crystal, space group, system, theory, remark, result
Mg3Ga2N4, C2/m, "Ga on N's site, in the growth that favours it most", ML-r²SCAN with HSE06 band edges, further charges may be stable, formation energy with Fermi level in mid gap 4.06 eV
orthorhombic Co7Ga3, Amm2, (001) face, ML-r2SCAN, -, surface energy 1.73 J/m²
KGaTe2, I4/mcm, -, ML-HSE06, -, estimated band gap 1.36 eV
monoclinic La3VN4, C2/m, -, ML-PBEsol, -, formation energy -1.36 eV per atom
AlN, P63mc, N vacancy, ML-r²SCAN with HSE06 band edges, further charges may be stable, transition level above valence band (+1/0) 4.28 eV
Ca8PdIn2, C2/m, (100) surface, ML-r2SCAN, -, work function 2.64 eV
nickel monoaluminide (110) deposited on ε-TaN-structured tantalum nitride (11−20), -, -, ML-r²SCAN+rVV10, this method failed a lab check, work of separation 1.99 J/m²
tetragonal Zr6SeGa5, P4/mmm, (103) face, ML-r2SCAN, -, surface energy 1.43 J/m²